Estimates for ideal, clean interfaces

Fm-3m Co(100) on I4/mcm Mo5Si3(110) / ML-predicted r2SCAN+rVV10 / work of separation (WoS): 4.71 J/m²
Pm-3m TiRu(111) on Pm-3m LaB6(111) / ML-predicted r2SCAN+rVV10 / work of separation (WoS): 3.01 J/m²
AgAlTe₂(110) covered by Te(101̄0) / ML-predicted r2SCAN+rVV10 / work of separation (WoS): 0.4 J/m²
P-3m1 Ag2F(01-11) on C2/m AlNbO4(110) / ML-predicted r2SCAN+rVV10 (remark: this method failed a lab check: work of separation) / work of separation (WoS): 1.25 J/m²
P6222 NbGe2(0001) on P63/mmc Na3P(10-10) / ML-predicted r2SCAN+rVV10 (remark: this method failed a lab check: work of separation) / work of separation (WoS): 1.07 J/m²
Na₃As(0001) covered by TaNi₃(100) / ML-predicted r2SCAN+rVV10 (remark: this method failed a lab check: work of separation) / work of separation (WoS): 1.19 J/m²
Pm-3m KMgF3(100) on P63/mmc BaAgP(10-10) / ML-predicted r2SCAN+rVV10 / work of separation (WoS): 0.36 J/m²
Pb(111) covered by Mo₅Si₃(101) / ML-predicted r2SCAN+rVV10 / work of separation (WoS): 2.05 J/m²